Estimated by a model fitted to DFT

Crystal & Functional & Remark & Work of separation [J/m^2] \\
\hline
R-3c Ga2O3(01-12) on Pmc21 AlInN2(010) [wurtzite (10-10)] & surrogate r2SCAN+rVV10 & - & 1.55 \\
hexagonal HfB2(0001)/monoclinic CoGe(001) interface & surrogate r2SCAN+rVV10 & - & 4.62 \\
orthorhombic Mo2C(101)/WC-type MoP(10-11) interface & surrogate r2SCAN+rVV10 & - & 4.13 \\
cubic Cu3TaS4(100)/orthorhombic SrBi2Ta2O9(100) interface & surrogate r2SCAN+rVV10 & - & 0.74 \\
tetragonal Sn(110)/delafossite PtCoO2(01-12) interface & surrogate r2SCAN+rVV10 & - & 1.66 \\
orthorhombic PbBr2(001)/orthorhombic YCuS2(100) interface & surrogate r2SCAN+rVV10 & - & 0.48 \\
half-Heusler YNiSb(100)/chalcopyrite CuInTe2(001) interface & surrogate r2SCAN+rVV10 & - & 1.66 \\
Pm-3m YB6(110) on Fm-3m ZrO2(110) & surrogate r2SCAN+rVV10 & this method failed a lab check: work of separation & 1.59 \\
orthorhombic Ag2BaSnSe4(010)/rhombohedral RbDyS2(0001) interface & surrogate r2SCAN+rVV10 & - & 0.31 \\
P63mc BeO(0001)A on P21 Te2O5(001) & surrogate r2SCAN+rVV10 & - & 2 \\
F-43m InP(110) on Fm-3m Rb2Se(110) & surrogate r2SCAN+rVV10 & - & 0.62 \\
hexagonal MoN(10-10)/orthorhombic SiS2(010) interface & surrogate r2SCAN+rVV10 & this method failed a lab check: work of separation & 0.32 \\
C15 ZrW2(100)/ilmenite-type CaSnO3(10-14) interface & surrogate r2SCAN+rVV10 & this method failed a lab check: work of separation & 2.72 \\
Fm-3m Th(110) on P21/c SrBiO3(010) & surrogate r2SCAN+rVV10 & this method failed a lab check: work of separation & 4.6 \\
orthorhombic Pd2B(010)/rhombohedral CaCN2(01-12) interface & surrogate r2SCAN+rVV10 & this method failed a lab check: work of separation & 0.9 \\
orthorhombic Mo2C(010)/cubic YZn(100) interface & surrogate r2SCAN+rVV10 & - & 3.71 \\
rhombohedral NaYS2(0001)/trigonal SrZn2P2(0001) interface & surrogate r2SCAN+rVV10 & - & 0.75 \\
cubic CoSi2(111)/orthorhombic PbCl2(100) interface & surrogate r2SCAN+rVV10 & this method failed a lab check: work of separation & 0.47 \\
rhombohedral RbLuS2(10-11)/monoclinic As2Te3(001) interface & surrogate r2SCAN+rVV10 & - & 0.36 \\
tetragonal Fe2B(001)/cubic Ta3Al2C(100) interface & surrogate r2SCAN+rVV10 & - & 4.45 \\
rhombohedral Y2C(10-14)/orthorhombic HfSi2(010) interface & surrogate r2SCAN+rVV10 & - & 3.56 \\
Fd-3m LaRh2(100) on I41/amd YSi2(001) & surrogate r2SCAN+rVV10 & - & 4.02 \\
I4/mmm Pa(110) on Cmc21 Mg2PN3(100) & surrogate r2SCAN+rVV10 & this method failed a lab check: work of separation & 2.73 \\
rhombohedral Y2C(0001)/hexagonal LiO(10-10) interface & surrogate r2SCAN+rVV10 & this method failed a lab check: work of separation & 5.56 \\
P63/mmc Os(10-10) on C2/m Y2Si2O7(110) & surrogate r2SCAN+rVV10 & this method failed a lab check: work of separation & 1.27 \\
L10 MnPt(110)/monoclinic Nb2Se3(10-1) interface & surrogate r2SCAN+rVV10 & - & 1.41 \\
orthorhombic CaAg(001)/tetragonal Ir3Si(110) interface & surrogate r2SCAN+rVV10 & - & 3.25 \\
Pd(001) on ZnWO4(010) (wolframite structure) & surrogate r2SCAN+rVV10 & this method failed a lab check: a work of adhesion's change between two substrates & 0.96 \\
rock salt-structured HfN(001)/Tl(0001) interface & surrogate r2SCAN+rVV10 & this method has passed no lab check, and failed one on pairs that react & 1.44 \\
cubic AlP(111)B/trigonal BaMg2As2(0001) interface & surrogate r2SCAN+rVV10 & - & 0.7 \\
tetragonal Ba2CaWO6(101)/orthorhombic CsCuO(010) interface & surrogate r2SCAN+rVV10 & - & 1.12 \\
CaFe2O4-type SrY2O4(001)/orthorhombic SrGd2O4(001) interface & surrogate r2SCAN+rVV10 & - & 2.18 \\